Compound, Space group, System, Method, Energy required to interchange two atoms on nearby lattice sites [eV]
BiOSe, "I4/mmm, No. 139", "O_Se + Se_O antisite pair, charge: 0", ML-r²SCAN, 2.44
SrAsF₁₀B, "Pnma, No. 62", "F_As + As_F antisite pair, charge: 0", ML-r²SCAN, 9.15
SnTeWS₃O₃, "P2₁/c, No. 14", "O_Te + Te_O antisite pair, charge: 0", ML-r²SCAN, 2.35
MoTiC₂, "R3̄m, No. 166", "Mo_Ti + Ti_Mo antisite pair, charge: 0", ML-r²SCAN, 0.06
PtPd₅Zr₂, "Pbam, No. 55", "Pt_Pd + Pd_Pt antisite pair, charge: 0", ML-r²SCAN, 0.33
Cl₆Ge₃SeS₂, "C2/m, No. 12", "Ge_Cl + Cl_Ge antisite pair, charge: 0", ML-r²SCAN, 3.22
Tm2Si2O7, C2/m, "Si and Tm on each other's sites, charge: 0", ML-r²SCAN, 4.68
Sc₆N₃Te₂, "C2/m, No. 12", "Te_Sc + Sc_Te antisite pair, charge: 0", ML-r²SCAN, 6.56